Estimated by a model fitted to DFT

1. zirconia (P4_2/nmc, tetragonal), Ta interstitial migration, tetragonal, doubly positive: estimated r²SCAN migration barrier 1.89 eV
2. ZrN (Fm-3m), P migration by the vacancy mechanism, rock-salt, on N's site, paired with a vacancy of N: estimated r²SCAN migration barrier 4.08 eV
3. germanium dioxide (P3_121, trigonal), vacancy-mediated Br diffusion on the O sublattice, α-quartz, singly negative: surrogate r²SCAN migration barrier 3.71 eV
4. cadmium telluride (F-43m, cubic), B interstitial migration, zinc-blende, net charge 0: surrogate r²SCAN migration barrier 0.72 eV
5. Sc2O3 (Ia-3), Nb migration by the vacancy mechanism, bixbyite, on Sc's site, paired with a vacancy of Sc, charge -1: surrogate r²SCAN migration barrier 3.34 eV
6. HfO2 (Pca21), Sc migration by the interstitial mechanism, polar orthorhombic, charge +3: ML-r²SCAN migration barrier 2.52 eV
7. lanthanum aluminate (R-3c, rhombohedral), Ge interstitial migration, rhombohedral, net charge +4: ML-predicted HSE06 migration barrier 1.87 eV
8. magnesium oxide (Fm-3m, cubic), As interstitial migration, rock-salt, singly positive: ML-r²SCAN migration barrier 0.88 eV
9. HfSiO4 (I41/amd), I migration by the vacancy mechanism, zircon-type, on O's site, paired with a vacancy of O, charge +1: estimated r²SCAN migration barrier 4.41 eV
10. gallium phosphide (F-43m, cubic), Pt interstitial migration, zinc-blende, net charge 0: ML-predicted HSE06 migration barrier 0.67 eV
11. beryllium oxide (P6_3mc, hexagonal), Mo interstitial migration, wurtzite, doubly positive: ML-r²SCAN migration barrier 1.9 eV
12. tin monoxide (P4/nmm, tetragonal), vacancy-mediated As diffusion on the O sublattice, tetragonal, singly positive: estimated r²SCAN migration barrier 1.76 eV
13. yttrium oxide (Ia-3, cubic), N interstitial migration, bixbyite, singly positive: ML-predicted r²SCAN migration barrier 1.59 eV
14. BAs (F-43m), Nb migration by the vacancy mechanism, zinc-blende, on B's site, paired with a vacancy of B, charge +1: surrogate r²SCAN migration barrier 3.88 eV
15. carbon (Fd-3m, cubic), Cd interstitial migration, diamond-cubic, net charge 0: ML-predicted r²SCAN migration barrier 4.08 eV
16. copper (Fm-3m, cubic), vacancy-mediated N diffusion on the Cu sublattice, fcc: ML-estimated r²SCAN migration barrier 1.06 eV
17. silicon carbide (F-43m, cubic), Ti interstitial migration, 3C, doubly positive: ML-r²SCAN migration barrier 2.58 eV
18. GaN (P63mc), Lu migration by the vacancy mechanism, wurtzite, on Ga's site, paired with a vacancy of Ga, charge -3: estimated r²SCAN migration barrier 2.5 eV
19. zinc selenide (F-43m, cubic), Br interstitial migration, zinc-blende, singly positive: surrogate r²SCAN migration barrier 0.63 eV
20. lithium tantalate (R3c, rhombohedral), H interstitial migration, rhombohedral, singly negative: estimated r²SCAN migration barrier 0.92 eV
21. germanium (Fd-3m, cubic), Co interstitial migration, diamond-cubic, doubly positive: surrogate r²SCAN migration barrier 0.38 eV
22. platinum (Fm-3m, cubic), vacancy-mediated As diffusion on the Pt sublattice, fcc: surrogate r²SCAN migration barrier 0.78 eV
23. Al2O3 (C2/m), Co migration by the interstitial mechanism, θ-phase, charge +3: ML-predicted r²SCAN migration barrier 1.37 eV
24. zinc sulfide (F-43m, cubic), As interstitial migration, zinc-blende, singly negative: surrogate r²SCAN migration barrier 0.89 eV
25. SnO2 (P42/mnm), Cu migration by the vacancy mechanism, rutile, on Sn's site, paired with a vacancy of Sn, charge -6: surrogate r²SCAN migration barrier 1.9 eV
26. cuprous oxide (Pn-3m, cubic), Sn interstitial migration, cuprite, net charge +4: ML-r²SCAN migration barrier 1 eV
27. Si2N2O (Cmc21), Mo migration by the interstitial mechanism, orthorhombic, charge +1: ML-estimated r²SCAN migration barrier 0.49 eV
28. GaSb (F-43m), Cd migration by the vacancy mechanism, zinc-blende, on Ga's site, paired with a vacancy of Ga, charge -4: ML-HSE06 migration barrier 2.07 eV
29. Ir (Fm-3m), As migration by the vacancy mechanism, fcc, on Ir's site, paired with a vacancy of Ir: ML-predicted r²SCAN migration barrier 2.02 eV
30. calcium fluoride (Fm-3m, cubic), Cr interstitial migration, fluorite-type, triply positive: ML-predicted r²SCAN migration barrier 2.36 eV
31. ruthenium (P6_3/mmc, hexagonal), vacancy-mediated Br diffusion on the Ru sublattice, hcp: ML-estimated r²SCAN migration barrier 1.97 eV
32. zinc oxide (P6_3mc, hexagonal), vacancy-mediated Y diffusion on the Zn sublattice, wurtzite, singly negative: ML-predicted r²SCAN migration barrier 1.32 eV